Task: estimate the ML-hybrid DFT (HSE06) result for a $\mathrm{O_{P}}$ center in K$_2$PS$_5$ (P$\bar{1}$) (remark: further charges may be stable).
Answer: donor level (+/0) above E$_v$ 1.17 eV

Task: estimate the ML-r2SCAN+rVV10 result for bilayer PtS (remark: this method failed a lab check).
Answer: work of separation 0.544 J m-2

Task: estimate the ML-DFT (r2SCAN) result for NNi$_2$W$_3$ (P4$_1$32).
Answer: formation energy per atom -0.21 eV per atom

Q: What does ML-r2SCAN+rVV10 with HSE06 band edges give for single-layer GaSe in contact with Nb(100) (remark: this method failed a lab check)?
A: The n-type Schottky barrier is 1.73 eV.